Machine-learning estimates, not calculations

Within estimated r²SCAN+rVV10, Fm-3m ZrN(100) on Pm-3m TbMg(100) is found to have a work of separation of 2.19 J/m². Within estimated r²SCAN+rVV10, Pm-3n W(100) on R-3c InF3(10-14) (remark: this method failed a lab check: work of separation) is found to have a work of separation of 2.39 J/m². tetragonal Sr₂Nb₅O₉(001) on cubic SrO(100) was studied in estimated r²SCAN+rVV10 (remark: this method failed a lab check: work of separation), where its work of separation equals 1.05 J/m². Within estimated r²SCAN+rVV10, tetragonal TiAl(101) on tetragonal Sn(110) is found to have a work of separation of 2.02 J/m². P6/mmm NbAu2(11-20) on Fm-3m Ir2P(100) was studied in estimated r²SCAN+rVV10, where its work of separation equals 5.21 J/m². Within estimated r²SCAN+rVV10, tetragonal Zr₂Si(101) on trigonal ZrSe₂(0001) (remark: this method failed a lab check: work of separation) is found to have a work of separation of 1.49 J/m². Within estimated r²SCAN+rVV10, orthorhombic W₂C(010) on cubic Ge(111) (remark: this method failed a lab check: work of separation) is found to have a work of separation of 2.95 J/m². tetragonal KAgO(110) on monoclinic LuTaO₄(010) was studied in estimated r²SCAN+rVV10, where its work of separation equals 0.53 J/m².